Surrogate-model predictions

In2Se3(10-10) grown on AgInS2(110)
functional: surrogate r2SCAN+rVV10
work of separation: 0.45 J/m²

Ru(0001) grown on V2AlC(0001)
functional: surrogate r2SCAN+rVV10
work of separation: 6.09 J/m²

PtSn2(111) grown on NiAl(110)
functional: surrogate r2SCAN+rVV10
work of separation: 1.74 J/m²

R32 Ni3Se2(10-11) on Pbam Ti9Se2(010)
functional: surrogate r2SCAN+rVV10
work of separation: 1.87 J/m²

SnO(001) grown on Cu2S(101)
functional: surrogate r2SCAN+rVV10
work of separation: 0.64 J/m²

α-W(111) grown on YbIn(100)
functional: surrogate r2SCAN+rVV10
work of separation: 3.4 J/m²

R-3m HgIn(10-14) on P63/mmc Nb2GaC(0001)
functional: surrogate r2SCAN+rVV10
work of separation: 2.88 J/m²

La4Ti3O12(10-14) grown on BaO2(001)
functional: surrogate r2SCAN+rVV10
work of separation: 0.74 J/m²

Rh(111) grown on Nd2O3(01-11)
functional: surrogate r2SCAN+rVV10
remark: this method failed a lab check: work of separation
work of separation: 1.68 J/m²

F-43m InAs(110) on R-3m KTbS2(10-14)
functional: surrogate r2SCAN+rVV10
work of separation: 0.44 J/m²

Ca(110) grown on Pt3Ge(101)
functional: surrogate r2SCAN+rVV10
work of separation: 3.18 J/m²

R-3m BaTiF6(10-10) on Pnnm FeAs2(010)
functional: surrogate r2SCAN+rVV10
work of separation: 0.25 J/m²

cubic ZrO2(110) grown on HfO2(010) (Pbca)
functional: surrogate r2SCAN+rVV10
work of separation: 2.11 J/m²

LuIr2(110) grown on ZnTe(110)
functional: surrogate r2SCAN+rVV10
remark: this method failed a lab check: work of separation
work of separation: 2.01 J/m²

Ru(0001) grown on KHoS2(0001)
functional: surrogate r2SCAN+rVV10
remark: this method failed a lab check: work of separation
work of separation: 0.41 J/m²

HfN(100) grown on InTe(111)
functional: surrogate r2SCAN+rVV10
work of separation: 1.43 J/m²

Ba3V2O8(01-12) grown on P(010)
functional: surrogate r2SCAN+rVV10
work of separation: 0.31 J/m²

NdSb(100) grown on TbMg(111)
functional: surrogate r2SCAN+rVV10
work of separation: 1.3 J/m²

Be(10-10) grown on WC(10-10)
functional: surrogate r2SCAN+rVV10
work of separation: 3.77 J/m²

InGaAs2(100) [zincblende (110)] grown on BaBiO3(10-1)
functional: surrogate r2SCAN+rVV10
work of separation: 1.66 J/m²

I-42d AgInTe2(110) on Fm-3m PbTe(110)
functional: surrogate r2SCAN+rVV10
work of separation: 0.67 J/m²

Pm-3m Fe4N(110) on R-3m B13C2(01-12)
functional: surrogate r2SCAN+rVV10
work of separation: 4.97 J/m²

P6422 TaSi2(10-11) on Cmcm TiSi2(021)
functional: surrogate r2SCAN+rVV10
work of separation: 2.95 J/m²

Na(110) grown on K3Bi(0001)
functional: surrogate r2SCAN+rVV10
remark: this method failed a lab check: work of separation
work of separation: 0.28 J/m²

MoN(10-11) grown on Ag3Sn(100)
functional: surrogate r2SCAN+rVV10
work of separation: 2.07 J/m²

IrSi(011) grown on ZrB2(11-20)
functional: surrogate r2SCAN+rVV10
work of separation: 4.69 J/m²

PbClF(001) grown on SnF4(001)
functional: surrogate r2SCAN+rVV10
work of separation: 0.29 J/m²

PdSb2(110) grown on Co2AlSi2(11-20)
functional: surrogate r2SCAN+rVV10
work of separation: 2.4 J/m²

Cu15Si4(100) grown on HgI2(001)
functional: surrogate r2SCAN+rVV10
remark: this method failed a lab check: work of separation
work of separation: 0.8 J/m²

NiSi(001) grown on In(110)
functional: surrogate r2SCAN+rVV10
work of separation: 1.84 J/m²

Cmcm CrB(111) on Fm-3m Al(111)
functional: surrogate r2SCAN+rVV10
work of separation: 3.15 J/m²

KO(110) grown on PtP2(110)
functional: surrogate r2SCAN+rVV10
work of separation: 0.9 J/m²